Estimates from a network trained on simulations for real and hypothetical materials (not simulated directly)

Task: estimate the ML-r2SCAN+U and HSE06 result for CoSn(NbO4)2 [P-1, triclinic].
Answer: high-frequency dielectric constant 4.9

Q: What does ML-r2SCAN and r2SCAN+rVV10 give for CdMnSe2 [Pmn21]?
A: The high-frequency dielectric constant is 6.1.

Task: estimate the ML-HSE06, on the structure from r2SCAN result for NaO2 (sodium superoxide) [Cccm, orthorhombic].
Answer: high-frequency dielectric constant 2.3

Q: What does ML-r2SCAN+rVV10 and HSE06 give for ScAl8Ga7O24 [Cm, monoclinic]?
A: The high-frequency dielectric constant is 3.3.

Q: What does ML-r²SCAN give for Sb2Se2O [Ia-3]?
A: The high-frequency dielectric constant ε∞ (r2SCAN) is 12.

Task: estimate the ML-r2SCAN and HSE06 result for LaMgZnNbN4 [P21, monoclinic].
Answer: high-frequency dielectric constant 5.8

Q: What does ML-r²SCAN give for Ca4NbPI2O8 [P-1, triclinic]?
A: The high-frequency dielectric constant is 3.7.

Task: estimate the ML-r²SCAN result for Y4Si3O12 [P-1, triclinic].
Answer: high-frequency dielectric constant ε∞ (r2SCAN) 3.3

Task: estimate the ML-r2SCAN0 result for Ni3B4O9 [R32, rhombohedral].
Answer: high-frequency dielectric constant 3.1

Q: What does ML-r²SCAN give for Li2S (lithium sulfide) [Fm-3m, cubic]?
A: The high-frequency dielectric constant is 3.6.

Task: estimate the ML-HSE result for Cu2HgSiO2S2 [C2, monoclinic].
Answer: high-frequency dielectric constant 5.7

Q: What does ML-r²SCAN give for Rb2ZnPbSe4 [I-42m, tetragonal]?
A: The high-frequency dielectric constant ε∞ (r2SCAN) is 5.8.

Task: estimate the ML-HSE result for Ba2CrO3F [I-42d, tetragonal].
Answer: high-frequency dielectric constant 3.7

Q: What does ML-r²SCAN give for Bi8VSb7O32 [P-1, triclinic]?
A: The high-frequency dielectric constant ε∞ (r2SCAN) is 5.3.

Task: estimate the ML-r²SCAN result for AlGeSiSe [P-3m1, trigonal].
Answer: high-frequency dielectric constant ε∞ (r2SCAN) 8

Task: estimate the ML-r²SCAN result for BaMn(BO3)2 [R-3, rhombohedral].
Answer: high-frequency dielectric constant ε∞ (r2SCAN) 4.3

Q: What does ML-HSE give for GaAgGeB3S7 [P-1, triclinic]?
A: The high-frequency dielectric constant is 5.8.

Task: estimate the ML-r²SCAN result for (Si2H6)(SiH4)(HCl)2(PBrF2) [P1, triclinic].
Answer: high-frequency dielectric constant ε∞ (r2SCAN) 2.4

Q: What does ML-r2SCAN and HSE06 give for NaLiS3 [P-1, triclinic]?
A: The high-frequency dielectric constant is 4.3.

Q: What does ML-r2SCAN+U give for CoNiO2 [Cmcm, orthorhombic]?
A: The high-frequency dielectric constant is 6.0.

Task: estimate the ML-r2SCANh result for B3AsO6 [C2/c, monoclinic].
Answer: high-frequency dielectric constant 2.8

Q: What does ML-HSE give for Er2Fe(SO4)2(TeO3)2 [P213, cubic]?
A: The high-frequency dielectric constant is 3.2.

Q: What does ML-r²SCAN give for SrFAsTe [R3m, rhombohedral]?
A: The high-frequency dielectric constant ε∞ (r2SCAN) is 9.

Q: What does ML-r²SCAN give for Y2ZrTiSnPb3O11 [R-3, rhombohedral]?
A: The high-frequency dielectric constant ε∞ (r2SCAN) is 5.6.